Surrogate-model predictions for materials that may not exist (not first-principles results).

ML-r2SCAN run on Ge3TeSe2 (C2/m) finished: bulk modulus = 33.6 GPa
ML-r2SCAN+rVV10 run on C12H8AgN2O4 (P21/c) finished: bulk modulus = 21.3 GPa
ML-r2SCAN run on ZnSc4Ni (I422) finished: bulk modulus = 74 GPa
ML-r2SCAN+rVV10 run on Sr2CuSbP (Pmmn) finished: bulk modulus = 48.8 GPa